ML estimates for possibly hypothetical materials:

AlP/AlAs0.5625P0.4375 on In0.375Al0.625As(001) / ML-HSE06 + SOC (remark: this method failed a lab check) / conduction band offset E_c(second layer) − E_c(first layer) 0.2 eV